Formula	Space group	Functional	Conduction-band spin-splitting constant α [eV Å]
Mg3GeO5	Pmma	ML-r2SCAN + SOC	0.0000
Ca2O(OH)2	P-3m1	ML-r2SCAN + SOC	0.0000
RbLu2TeAsO9	#46	ML-r2SCAN + SOC	0.0843
Ca4PtTi3Si4O20	P-1	ML-r2SCAN + SOC	0.0000
Sr2CeCu2S5	#12	ML-r2SCAN + SOC	0.0000
K2Cu2USe4	C2/m	ML-r2SCAN + SOC	0.0000
ZnTeO3	#14	ML-r2SCAN + SOC	0.0000
NiNbO2N	Pmc21	ML-r2SCAN + SOC	0.1232
MgCdSnO4	Imma	ML-r2SCAN + SOC	0.0000
C20H10Cl2N2	#2	ML-r2SCAN + SOC	0.0000
Sr3GaSb3	#64	ML-r2SCAN + SOC	0.0000
FrAuI2Br2	#14	ML-r2SCAN + SOC	0.0000
Cs6MgBr8	Fm-3m	ML-r2SCAN + SOC	0.0000
CePuH2Br4	#187	ML-r2SCAN + SOC	0.1485
In2Te3Se2	#8	ML-r2SCAN + SOC	0.5922
MgMn3TlReF13	#25	ML-r2SCAN + SOC	0.1230
BiCu3Co4O12	#204	ML-r2SCAN + SOC	0.0000
GaVO4	#5	ML-r2SCAN + SOC	0.0605
Na2GaBr2F13	#4	ML-r2SCAN + SOC	0.0828
Ba2(Se2O5)(SeO3)	#9	ML-r2SCAN + SOC	0.0967
La3BiHf4O14	#166	ML-r2SCAN + SOC	0.0000
Sb2SiNH3F14	#11	ML-r2SCAN + SOC	0.0000
BaIrI4	#21	ML-r2SCAN + SOC	0.1048
C9H20Cl2P2O5Te	P-1	ML-r2SCAN + SOC	0.0000
CaAcLiS3	Cmcm	ML-r2SCAN + SOC	0.0000
BaFeH4	#15	ML-r2SCAN + SOC	0.0000
C8H5FeAgO2S	P21/m	ML-r2SCAN + SOC	0.0000
KSrBeBr5	#15	ML-r2SCAN + SOC	0.0000
Lu2(CN2)3	#167	ML-r2SCAN + SOC	0.0000
Y2Bi4Se6S3	Immm	ML-r2SCAN + SOC	0.0000
CsTl2Sn6Cl15	#113	ML-r2SCAN + SOC	0.2183
ordered Ba0.75Ca0.25S	#123	ML-r2SCAN + SOC	0.0000